Estimates for ideal, clean interfaces

## L10 NbIr(101)/cubic PbSe(110)
ML-predicted r²SCAN+rVV10 results
remark: this method failed a lab check: work of separation
work of separation W$_{sep}$: 1.8 J/m²

## monoclinic NbTe$_{2}$(10$\bar{1}$)/hexagonal SrIn$_{2}$P$_{2}$(0001)
ML-predicted r²SCAN+rVV10 results
remark: this method failed a lab check: work of separation
work of separation W$_{sep}$: 0.8 J/m²

## orthorhombic Ru$_{2}$Si(010)/cubic ErNiSb(110)
ML-predicted r²SCAN+rVV10 results
remark: this method failed a lab check: work of separation
work of separation W$_{sep}$: 3.2 J/m²

## Ca(111) on Al-ended Ta2AlC(0001) (211 MAX structure)
ML-predicted r²SCAN+rVV10 results
remark: this method has passed no lab check, and failed one on pairs that react
work of separation W$_{sep}$: 1.9 J/m²

## I-42m Cu2CdGeTe4(110) on Aea2 Si2CN4(100)
ML-predicted r²SCAN+rVV10 results
work of separation W$_{sep}$: 0.7 J/m²

## rhombohedral MoS$_{2}$(0001)/rhombohedral ZnPdF$_{6}$(0001)
ML-predicted r²SCAN+rVV10 results
work of separation W$_{sep}$: 0.4 J/m²

## cubic Nb$_{3}$Sn(100)/WC-type MoP(0001)
ML-predicted r²SCAN+rVV10 results
work of separation W$_{sep}$: 4.3 J/m²

## cubic Mg$_{3}$NF$_{3}$(100)/defect chalcopyrite ZnAl$_{2}$Te$_{4}$(100)
ML-predicted r²SCAN+rVV10 results
work of separation W$_{sep}$: 0.2 J/m²